Approximate values: calculated results with some random noise added.

Using approximate r2SCAN meta-GGA, we find that the Gibbs free energy of grain boundary segregation for Ni alloyed with Sc (T = 850 K) is -0.8 eV.
For the barrier height for holes going from the bottom layer to the top layer for a PtS2/MoS2 heterobilayer (remark: this method failed a lab check: barrier for holes), the approximate r2SCAN+rVV10 with HSE06 band edges value is 1.3 eV.
Within the approximate r2SCAN meta-GGA approximation, the activation energy of the diffusion coefficient for diffusion of the Zr(Cu)-Vac(Cu) complex in fcc copper takes the value about 2.10 eV.
The approximate r2SCAN+rVV10 with HSE06 band edges number for the barrier height for electrons going from the substrate to the film of a ZrO2 (100) (Pca21)/SiO2 (110) (I-42d) stack is about -1.71 eV.
This section concerns diffusion of the P(N)-Vac(N) complex in β-trisilicon tetranitride (charge state +1) (remark: At the highest saddle the closed shell isn't the lowest electronic state), whose highest transition state energy for dopant hopping in approximate HSE06 hybrid DFT is 3.3 eV.
Approximate r2SCAN meta-GGA | diffusion of interstitial Ge in cuprite red copper oxide (charge state 0) (remark: The lowest form's or the saddle's largest moves, in the smaller cell and then in HSE06, add up to over 0.8 Å, so HSE06's value is less sure) | migration barrier in all three dimensions | about 0.8 eV
The table lists the approximate HSE06 + SOC barrier height for holes going from the first layer to the second layer for Al0.875Ga0.125As/AlAs0.875P0.125 on GaAs(110) as about 0.3 eV.
Modelling a Σ7 (123) boundary in tungsten with oxygen replacing the host atom at its largest-volume site with approximate LDA (VASP, on a learned potential's structure), one finds that the mean segregation energy ΔE_seg per point defect is about -3.6 eV.
The predicted barrier height for holes going from the first layer to the second layer for β-AlGaO3/β-Ga2O3 on β-Al0.5Ga1.5O3(−201) (remark: this method failed a lab check: barrier for holes), using approximate dielectric-dependent hybrid + SOC, is -0.23 eV.
With the approximate HSE06 hybrid DFT functional, the metastable (-3/-2) level relative to the valence band maximum for a H–C defect pair (H(i)–C(O)) in α-aluminum(III) oxide (R-3c, rhombohedral) (remark: the host may rearrange around C_O–H_i(-3)) works out to about 5.34 eV.
Result for C on B's site next to C on B's site in h-BN (P63/mmc), approximate HSE06 hybrid DFT level, (0/+1) level relative to the valence band maximum: 3.76 eV.
Density functional theory with approximate r2SCAN meta-GGA puts the substitutional impurity energy in the seventh atomic plane of germanium, referenced to the principal interface site for the GaAs/Ge(001) heterojunction with Tl replacing an interfacial Ge atom (incorporated dose: 1.55x10^14 at/cm2) at 0.59 eV.
The table lists the approximate r2SCAN+rVV10 with HSE06 band edges barrier height for electrons going from the substrate to the film for P63/mmc Na3Sb(10-11) on P-31m CaSb2O6(10-12) as about 0.13 eV.
Applied to Sr3SiO5 (110) (P4/ncc) covered by V5Si3 (101) (I4/mcm) (remark: this method failed a lab check: a barrier's change between two metals on one substrate), approximate r2SCAN+rVV10 with HSE06 band edges gives the Schottky barrier to the valence band as 3.7 eV.
With the approximate HSE06 hybrid DFT functional, the (-1/0) level relative to the valence band maximum for B on Si's site next to Ge on Si's site in beta-Si3N4 (P63/m) works out to 0.3 eV.
Property: mean segregation energy ΔE_seg per point defect; system: a Σ5(310) grain boundary in Mo with O in hole 1 and C in hole 3 and C for its tight atom; approximate r2SCAN meta-GGA value: -1.7 eV.
What does approximate r2SCAN meta-GGA give for the band offset shift (InAs − GaSb) of B in place of Ga at the interface of InAs on GaSb(001) (1.33×10¹⁴ per cm²)? about 0.00 eV.
Our approximate PBE0 estimate of the metastable (-2/-1) level relative to the valence band maximum for Al on Zr's site next to Mg on Hf's site in HfZrO4 (Pc, an ordered alloy) (remark: the host may rearrange around Al_Zr–Mg_Hf(-1); Al_Zr–Mg_Hf can rearrange into a lower defect) is 1.65 eV.
